Approximate values from a learned model

Calculations on orthorhombic Nb$_3$SiAgO$_{10}$ (space group Pbcn, #60) with ML-r²SCAN yield an electronic part of the relative permittivity (ε$_{el}$) of 4.86.

With ML-r²SCANh, we obtain for monoclinic GaNbO$_3$ (space group C2/m, #12) an electronic part of the relative permittivity (ε$_{el}$) of 5.33.

Calculations on GaBa2SbO6 (space group Fm-3m) with ML-HSE yield an electronic part of the relative permittivity (ε$_{el}$) of 4.17.

With ML-r²SCAN, we obtain for rhombohedral AuRhS$_2$ (space group R-3m, #166) an electronic part of the relative permittivity (ε$_{el}$) of 12.2.

With ML-HSE, we obtain for monoclinic TaTiGaC$_2$O$_9$ (space group P2$_1$/c, #14) an electronic part of the relative permittivity (ε$_{el}$) of 3.79.

With ML-r²SCAN, we obtain for rhombohedral NiSiO$_3$ (space group R-3, #148) a high-frequency dielectric constant ε$_∞$ (r2SCAN) of 3.99.

With ML-r²SCAN+U and HSE06, we obtain for BaCdOF4 (space group Fdd2) an electronic part of the relative permittivity (ε$_{el}$) of 2.27.

With ML-r²SCAN and r²SCAN+rVV10, we obtain for monoclinic Ag$_2$CdSnO$_4$ (space group Pc, #7) an electronic part of the relative permittivity (ε$_{el}$) of 5.93.